Task: estimate the ML model of a learned potential result for non-crystalline Mg0.61La0.27Si0.12O1.255.
Answer: density 4.2 g/cm³

Task: estimate the ML-r2SCAN with HSE06 band edges result for the FeAl/Si(001) interface (remark: this method failed a lab check).
Answer: electron barrier 0.4 eV

Task: estimate the ML-r2SCAN+U result for SrCoRhO6 in P1, triclinic.
Answer: electron effective mass 13 m_e

Task: estimate the ML-r2SCAN result for As and Pd on each other's sites in PdAs3 in Im-3 (charge: 0).
Answer: energy to exchange two nearby atoms 1.8 eV

Q: What does ML-r2SCAN give for CdSiN2 in I-42d, tetragonal?
A: The electronic permittivity is 5.4.

Q: What does ML-r2SCAN give for LuInSr2O4 in P4/mmm, tetragonal (temperature: 300)?
A: The mean lattice thermal conductivity with one isotope of each element at 300 K by the Boltzmann equation in r2SCAN is 4 W/(m K).

Q: What does ML-r2SCAN give for BaNb2O4(100) in P-1, triclinic?
A: The ionization potential is 1.8 eV.

Task: estimate the ML-PBEsol result for Ca10LaSn13Pd14(100) in I-4, tetragonal.
Answer: work function 3.7 eV